ML estimates for real and hypothetical materials (not first-principles results).

monolayer PtTe2 on Td-WTe2 / ML-r2SCAN+rVV10 / unrelaxed work of separation W_sep: 0.3 J/m^2
Si0.85Ta0.15O2.075 glass / ML-HSE06 (remark: a learned potential made the glass) / estimated gap with tail states: 5.7 eV
Ge1 P2 Se4 (space group R3m) / ML-r2SCAN+rVV10 / m_e*: 0.3 mₑ
GeSb2Te4 (0001) (R-3m)/SiS2 (100) (Ibam) heterointerface / ML-r2SCAN+rVV10 with HSE06 band edges / hole barrier from the film into the substrate: 2.4 eV
NiAl (110)/Ta-terminated Ta2B (001) (CuAl2 type) interface / ML-r2SCAN+rVV10 (remark: this method failed a lab check) / ideal work of separation (W_sep): 4.2 J/m^2
ScGe on 4H-SiC(000-1) / ML-r2SCAN with HSE06 band edges (remark: this method failed a lab check) / electron Schottky barrier: 1.5 eV
RuS2 (100) (Pa-3)/Rh2S3 (001) (Pbcn) heterointerface / ML-r2SCAN+rVV10 with HSE06 band edges / hole barrier from the film into the substrate: -0.7 eV
La1 O6 Pb1 Sb1 (space group P-31c), C replacing Sb, at the allowed chemical potentials that minimize its formation energy / ML-r2SCAN with HSE06 band edges (remark: further charges may be stable) / formation energy ΔE_f with the Fermi level at the center of the bandgap: 3.5 eV
RhSbS4 bilayer / ML-r2SCAN+rVV10 (remark: this method failed a lab check) / interfacial work of separation: 0.30 J/m^2
amorphous Ti₁₉.₁Sr₁₇.₂Si₂.₇O₆₀.₉ / an ML model of a learned potential / density (d): 4.2 g/cc
interface of La0.5Bi0.5Al0.25Sc0.75O3 with CaTiO3 on a (001) AgNbO3 substrate / an ML model of a dielectric-dependent hybrid + SOC (remark: this method failed a lab check) / hole barrier from the first layer into the second layer: 0.8 eV
RuZn3/AlN (000-1) interface / ML-r2SCAN with HSE06 band edges (remark: this method failed a lab check) / electron Schottky barrier: 3.2 eV